# Properties predicted by machine learning for possibly hypothetical materials (not simulated directly)

We ran ML-r2SCAN+U on monoclinic Ca2CoF8Sr [#10] and found that its predicted least direct gap slope with log volume is -0.43 eV.

When trigonal AgAl5Ba7Se15 [#159] is calculated with ML-r2SCAN+rVV10, the predicted least direct gap slope with log volume is -1.44 eV.

We ran ML-DFT (r2SCAN) on orthorhombic O2Rb2Sn [#60] and found that its predicted least direct gap slope with log volume is -0.96 eV.

We ran ML-r2SCAN+rVV10 on monoclinic BNiS3 [#12] and found that its predicted least direct gap slope with log volume is 0.12 eV.

When trigonal H16Li3MgMn2Sr2 [#164] is calculated with ML-DFT (r2SCAN), the predicted least direct gap slope with log volume is 0.11 eV.

When orthorhombic Br9Cs2Hg6KSe5 [#36] is calculated with ML-r2SCAN+rVV10, the predicted least direct gap slope with log volume is 0.52 eV.

We ran ML-r2SCAN+rVV10 on triclinic Ge7O6SnTe2 [#1] and found that its predicted least direct gap slope with log volume is 2.02 eV.

We ran ML-r2SCAN+rVV10 on orthorhombic K2O5 [#19] and found that its predicted least direct gap slope with log volume is 0.39 eV.

When triclinic As2Br2CoO3 [#2] is calculated with ML-r2SCAN+U+rVV10, the predicted least direct gap slope with log volume is 0.73 eV.

We ran ML-DFT (r2SCAN) on triclinic Ge3MoO8 [#1] and found that its predicted least direct gap slope with log volume is -0.13 eV.

We ran ML-r2SCAN+rVV10 on hexagonal As2BaCa [#189] and found that its predicted least direct gap slope with log volume is -0.41 eV.

When LuNbO4 [I41/a] is calculated with ML-DFT (r2SCAN), the predicted least direct gap slope with log volume is -0.01 eV.

We ran ML-DFT (r2SCAN) on monoclinic CuO2Tl [#12] and found that its predicted least direct gap slope with log volume is -0.63 eV.

We ran ML-r2SCAN+rVV10 on monoclinic Ag2S3Si [#9] and found that its predicted least direct gap slope with log volume is -2.59 eV.

We ran ML-r2SCAN+U on triclinic BiO3Sr [#1] and found that its predicted least direct gap slope with log volume is -0.84 eV.

We ran ML-DFT (r2SCAN) on SrSc2O4 [Fd-3m] and found that its predicted least direct gap slope with log volume is -2.06 eV.

We ran ML-r2SCAN+U on orthorhombic Fe2MnO5Sc [#51] and found that its predicted least direct gap slope with log volume is 1.42 eV.

When triclinic Mo2S7Sr5 [#2] is calculated with ML-DFT (r2SCAN), the predicted least direct gap slope with log volume is 0.80 eV.

We ran ML-r2SCAN+U on orthorhombic CoLiO4Pa [#64] and found that its predicted least direct gap slope with log volume is 1.98 eV.

We ran ML-DFT (r2SCAN) on orthorhombic AlLa2N5W [#44] and found that its predicted least direct gap slope with log volume is 0.91 eV.

When monoclinic NiO8Sc4Sr [#8] is calculated with ML-r2SCAN+U, the predicted least direct gap slope with log volume is 2.56 eV.

We ran ML-r2SCAN+U on triclinic FLi2MnO2 [#2] and found that its predicted least direct gap slope with log volume is 0.50 eV.

We ran ML-r2SCAN+U on CuCrO4 [Pnma] and found that its predicted least direct gap slope with log volume is 2.06 eV.

When orthorhombic Ca2K2O15Si4Zn4 [#44] is calculated with ML-r2SCAN+U, the predicted least direct gap slope with log volume is -3.22 eV.

We ran ML-DFT (r2SCAN) on tetragonal BO4Sb [#82] and found that its predicted least direct gap slope with log volume is -1.60 eV.

When trigonal BiCrLaO6 [#163] is calculated with ML-r2SCAN+U, the predicted least direct gap slope with log volume is 0.38 eV.

When tetragonal ORa [#138] is calculated with ML-DFT (r2SCAN), the predicted least direct gap slope with log volume is 1.83 eV.

When trigonal Al2CCdMgS3 [#156] is calculated with ML-r2SCAN+rVV10, the predicted least direct gap slope with log volume is -3.42 eV.

We ran ML-DFT (r2SCAN) on orthorhombic GaLiSi2 [#44] and found that its predicted least direct gap slope with log volume is 0.61 eV.

We ran ML-r2SCAN+U on monoclinic F5NiSr [#14] and found that its predicted least direct gap slope with log volume is 0.03 eV.

We ran ML-DFT (r2SCAN) on monoclinic F7K2Ta [#15] and found that its predicted least direct gap slope with log volume is -0.13 eV.

When tetragonal BiF4Na [#115] is calculated with ML-DFT (r2SCAN), the predicted least direct gap slope with log volume is -0.20 eV.